Estimates, from a fitted model

compound | ML-estimated Debye temperature θ_D [K]
LuCo4B4 [P42/nmc] = 567
MgSrLaO4 = 450
Pd2BiHo = 176
Ag3Tb2RbSe5 = 198
Mn3MgC = 491
YbNSb4 = 188
Tb2Zr2O7 = 521
AuTlCu2 = 166
BiPdEu = 162
PdLaGe = 235
NiAg = 291
Co3Ge = 391
zirconium monogermanide = 416
tetragonal Cu2InO3F [I4mm] = 386
CaSi4Os = 442
W6Ti6C = 370